Fm-3m CoSi2(111) on R3m InGaZnO4(11-20) by ML-r2SCAN+rVV10 with HSE06 band edges (remark: this method failed a lab check) → n-type SBH -0.13 eV
cubic NdCd (110) deposited on cubic InP (110) by ML-r2SCAN+rVV10 with HSE06 band edges (remark: this method failed a lab check; 4f levels left out) → n-type SBH 0.21 eV
tetragonal W$_{5}$Si$_{3}$ (110) deposited on orthorhombic CaH$_{2}$ (001) by ML-r2SCAN+rVV10 with HSE06 band edges (remark: this method failed a lab check) → n-type SBH 1.16 eV
cubic Cu (111) deposited on tetragonal Ba$_{2}$PbO$_{4}$ (112) by ML-r2SCAN+rVV10 with HSE06 band edges (remark: this method failed a lab check) → n-type SBH 0.02 eV